Calculated results with some random noise added

crystal & system & theory & binding energy (positive if they attract) (Sr_Hf(-2) + Ta_Hf(0) → Sr_Hf–Ta_Hf(-2)) [eV] \\
\hline
ferroelectric orthorhombic HfO2 & strontium substituting for hafnium next to tantalum at a hafnium site & approximate HSE06 & 0.23 \\